1. Al2SnTe4 [I4]: ML-r²SCAN high-frequency relative permittivity 10.0
2. Sr3UN4 [P2/c]: ML-HSE06 high-frequency relative permittivity 5.92
3. CuAlGeSiN₄ [Pc]: ML-r²SCAN high-frequency relative permittivity 5.38
4. LiMg₄Al₂CuS₈ [Aea2]: ML-r²SCAN high-frequency relative permittivity 4.29
5. LiVO3 [R-3]: ML-HSE06 high-frequency relative permittivity 4.84
6. CaCuO₂ [I4₁/amd]: ML-r2SCAN+U and HSE06 high-frequency relative permittivity 4.56
7. Ba₃Na₆Ca₃Ga₂Sb₈ [P6₃mc]: ML-HSE06 high-frequency relative permittivity 8.8
8. Al₄Ga₄Te₃S₉ [P1̄]: ML-HSE06 high-frequency relative permittivity 5.55
9. Mg₃P₂ [P3̄m1]: ML-r²SCAN high-frequency dielectric constant ε∞ (r2SCAN) 7.77
10. KErS₂ [R3̄m]: ML-r2SCAN and r2SCAN+rVV10 high-frequency relative permittivity 4.52
11. LaIn3O6 [Cmcm]: ML-HSE06 high-frequency relative permittivity 4.06
12. BiAlO3 [Pc]: ML-r²SCAN high-frequency relative permittivity 5.01
13. SrAu₂(SO₄)₄ [C2/m]: ML-r²SCAN high-frequency dielectric constant ε∞ (r2SCAN) 2.99
14. YTeF [P6₃/mmc]: ML-HSE06 high-frequency relative permittivity 6.39
15. MgW4O12 [P1]: ML-r2SCAN+U and HSE06 high-frequency relative permittivity 8.3
16. Fr₂HfS₃ [Cmce]: ML-HSE06 high-frequency relative permittivity 3.82
17. LiBaSrBiS [P4/nmm]: ML-r²SCAN high-frequency dielectric constant ε∞ (r2SCAN) 7.77
18. Y₆Ti₂Ag₂Te₈O₃₃ [P4₂/ncm]: ML-r²SCAN high-frequency relative permittivity 4.63
19. SrCo₃(P₂O₇)₂ [P2₁/c]: ML-r2SCAN+U and HSE06 high-frequency relative permittivity 2.89
20. Li₄Mn₃Fe₃Sb₂O₁₆ [P1]: ML-HSE06, on the structure from r2SCAN+U high-frequency relative permittivity 4.37
21. MgHg₂CdSe₄ [I4̄2m]: ML-r²SCAN high-frequency dielectric constant ε∞ (r2SCAN) 7.73
22. P3O7F [Fdd2]: ML-r²SCAN high-frequency relative permittivity 2.33
23. SrZr₇Te₂O₁₉ [I4mm]: ML-r²SCAN high-frequency relative permittivity 4.70
24. Rb₃KAg₂Sb₂ [Pm]: ML-r²SCAN high-frequency dielectric constant ε∞ (r2SCAN) 6.25